Machine-learning estimates (not calculations).

We ran ML-r2SCAN meta-GGA on Mo2NiIr in Pmm2, no. 25 and found that its G is 138 GPa.
We ran ML-r2SCAN+rVV10 on orthorhombic V2MoO8(010) with a cubic LaRh2(110) overlayer (remark: this method failed a lab check) and found that its work of interfacial separation is 3.10 J m-2.